- a-ZrO₂ with a LuV metal gate, with 2 interfacial O atoms per nm²: ML-r²SCAN (remark: a learned potential made the glass) unrelaxed work of separation 4.44 J/m²
- a-SiO₂ with a Ru₃Mg metal gate: ML-r²SCAN (remark: a learned potential made the glass) unrelaxed work of separation 1.44 J/m²
- crystalline Mg3SnN4 on amorphous ZrO2: ML-r²SCAN (remark: a learned potential made the glass) unrelaxed work of separation 2.69 J/m²
- a-HfSiO₄ with a crystalline Pd₃Hf metal gate, with 2 interfacial O atoms per nm²: ML-r²SCAN (remark: a learned potential made the glass) unrelaxed work of separation 2.27 J/m²